These calculated values have been blurred a little, so none is exact

| Compound | Space group | Case | Method | Remark | Result |
|---|---|---|---|---|---|
| wurtzite GaN | - | oxygen on the nitrogen site paired with a nitrogen self-interstitial | approximate HSE06 hybrid DFT | O_N–N_i(-2) has rearranged away from the named sites | E_b (O_N^+1 + N_i^-1 + 2 e⁻ -> (O_N-N_i)^-2, > 0 is attractive) 1.76 eV |
| 3C-SiC | F-43m | C on Si's site next to N on C's site | approximate HSE06 hybrid DFT | - | E_b (Fermi level in the middle of the gap, > 0 is attractive) 0.2 eV |